Estimates, from a fitted model

For each compound: ML-estimated static dielectric constant; ML-estimated volume modulus [GPa]
Mo4Nb2O13 is 25.0 213
holmium titanium vanadium oxide (HoTiVO6) is 17.7 138
Br3Eu6Se2 is 10.1 31.5
CsNdO7Sb2 is 14.9 103
Cl2HgNi2O2 is 8.4 67
terbium niobium tin oxide (TbNbSnO6) is 20.0 162
Mg2As1.7P0.3O7 is 8.0 106
Ba2LiI5 is 9.4 19.5
Ba3MgO4 is 20.8 80
Zn0.5Cu0.5FeO2.5 (P21/c) is 15.0 150
N2O7Ti is 11.8 25.9
BaCuFeLaO5 is 23.0 108
BrCaI (Pnma) is 6.8 15.8
Mg2La0.2Nd0.8TaO6 is 20.2 159
Cu3O6Sc2 is 15.6 147
Tl3SbSe3 is 34.2 19.2
HO3V is 13.2 33.6
HgNiO6S2 is 8.0 44.3
strontium tantalum niobium oxide (Sr5Ta3.77Nb0.23O15) is 34.8 129
Ba1.9Sr0.1LuNbO6 is 38.8 149
MgGdO3 is 18.0 147
holmium indium sulfide (Ho3In5S12) is 17.9 73
Cd0.2Fe0.8Sc2S4 is 13.6 82
gadolinium cobalt oxide (GdCoO3) is 18.2 177